Predictions of a model fitted to DFT for real and hypothetical materials.

Crystal & Space group & System & Method & Result \\
\hline
ScAs$_{5}$O$_{14}$ (10-3) surface & P2$_{1}$ & from the bulk band edges & ML-r²SCAN & ionization energy 9.08 eV \\
Os(0001) on K-ended KMgF3(001) (cubic perovskite structure) & - & - & ML-r2SCAN+rVV10 with HSE06 band edges & electron barrier 6.05 eV \\